Surrogate-model predictions

wurtzite AlN (P63mc), Na replacing Al complexed with Li replacing Al
functional: surrogate HSE06
remark: shallow levels aren't counted
(-1/0) CTL above the VBM: 1.58 eV

α-quartz SiO2 (P3221), Br on O's site next to Sn on Si's site
functional: estimated HSE06
remark: shallow levels aren't counted
(0/+1) CTL above the VBM: 4.4 eV

zinc-blende GaAs, Cr in an interstitial position complexed with Sn replacing Ga
functional: ML-predicted HSE06
remark: shallow levels aren't counted
(+1/+2) CTL above the VBM: 0.61 eV

baddeleyite-type HfO2, Cr in an interstitial position complexed with C replacing Hf
functional: ML-HSE06
remark: shallow levels aren't counted
(-1/0) CTL above the VBM: 3.92 eV